Task: estimate the ML-r2SCAN with HSE06 band edges result for ScPt3 on Si(111) (remark: this method failed a lab check).
Answer: n-SBH 0.6 eV

Q: What does ML-r2SCAN give for tetragonal Sc2MnPd9 (P4/mmm, tetragonal)?
A: The formation energy per atom is -0.7 eV/atom.